To the reader: each result here is what a machine-learned model estimates the named functional would give, not a calculation or measurement. Some random noise has been added.

[estimated HSE06] The binding energy (positive if they attract) (between neutral defects) for the Alᵢ-Hf_Si complex in zinc blende SiGe (ordered arrangement of the alloy atoms) is 2.8 eV.
System: a F dopant on an O site adjacent to the O vacancy in rhombohedral lanthanum aluminium oxide (R-3c); functional: estimated HSE06; E_bind (energy released on pairing) for neutral pair from neutral constituents: -0.1 eV.
Entry for Ta3Sn (relaxed from COD 4123983) on silicon(111) with substitutional Se at the interface (remark: an idealized interface): estimated r²SCAN segregation energy (dopant energy at the best interface site minus that inside the semiconductor) = -2.2 eV.
When indium(101) on lanthanum gallate (120) with 9.5 O atoms per square nanometre trapped beneath the film (remark: this method failed a lab check: a work of adhesion's change between two substrates) is treated with estimated r2SCAN+rVV10, the relaxed separation energy per unit area is 1.45 J m-2.
With exchange and correlation described by estimated HSE06, the binding energy (positive if they attract) (between neutral defects) for Cr on Ge's site next to interstitial W in diamond-cubic Ge (Fd-3m) is about 2.9 eV.
For the gold(111)/niobium nitride (001) junction incorporating 0.19 ML of F (remark: this method has passed no lab check, and failed one on pairs that react), the work of separation expected from estimated r2SCAN+rVV10 is about 0.94 J m-2.
For the binding energy (positive if they attract) (between neutral defects) for a W interstitial paired with a Pd interstitial (W_{i}–Pd_{i}) in GaAs (gallium monoarsenide), the estimated HSE06 value is 0.93 eV.
When a Cl–Ag defect pair (Cl_Ge–Ag_i) in α-Ge is treated with estimated HSE06, the pair binding energy (neutral defects, positive means attraction) is 1.42 eV.
Based on estimated r2SCAN+rVV10, the relaxed adhesion energy (work per area to split the interface, minimized over which surface keeps the impurity) for lead(111) in contact with magnesium fluoride (110) across an interface containing 5.1 S atoms per square nanometre (remark: this method failed a lab check: a work of adhesion's change between two substrates) is estimated at 0.7 J m-2.
For reference, the estimated r²SCAN dopant segregation energy for the vanadium digermanide/silicon(100) heterointerface hosting a substitutional B atom (remark: an idealized interface) is -0.82 eV.
For the binding energy Eb (neutral defects, isolated defects minus complex) of C on Sb's site next to interstitial C in zinc-blende GaSb (F-43m), estimated HSE06 yields 3.0 eV.
Within estimated HSE06, the total binding energy for a vacant site bordered by one N and one Se in substitutional positions in Ge (remark: all defects neutral) comes to about 4.1 eV.
In the estimated r²SCAN description of an extra Mo atom between lattice sites placed at the sodium-on-germanium(110) interface (remark: an idealized interface), the minimum segregation energy (interface minus semiconductor interior, at the most favourable site) is -2.0 eV.
The estimated r²SCAN result for the minimum segregation energy (interface minus semiconductor interior, at the most favourable site) of the Se-on-Si substitution sitting between the HfNi2Si2 (relaxed from COD 1539240) film and the silicon(100) surface (remark: an idealized interface) is -1.98 eV.
Note that the estimated HSE06 binding energy (positive if they attract) (between neutral defects) for a Pd–Zn defect pair (Pd(Be)–Zn(Be)) in wurtzite BeO is 1.1 eV.
Going by estimated r2SCAN+rVV10, the relaxed work of separation for the bismuth(0001)/osmium diboride (110) interface after the addition of a sheet density of 9.0e14 H atoms per cm² (remark: this method has passed no lab check, and failed one on pairs that react) should be 0.6 J m-2.
